Values estimated by a neural network (not simulated directly)

With ML-r²SCAN+U+rVV10, we obtain for the (001) facet of Ba2MnO3 (Immm, no. 71) an IP of 2.24 eV.

Calculations on the (001) surface of Sr4Ga6O12Te (C2/c) with ML-r²SCAN yield an IP of 4.65 eV.

With ML-r²SCAN, we obtain for the (010) facet of AgSnTeP (Cc, no. 9) an IP of 5.28 eV.

With ML-r²SCAN, we obtain for the (101) surface of AlLiF4 (P4/mmm) an IP of 9.38 eV.